ML-r2SCAN+rVV10 gives double-layer MnSb2F12 (remark: this method failed a lab check) an ideal work of separation of 0.279 J/m2.
ML-DFT (r2SCAN) gives La6Ti7In5Ir3Pd in Amm2 an incompressibility of 80 GPa.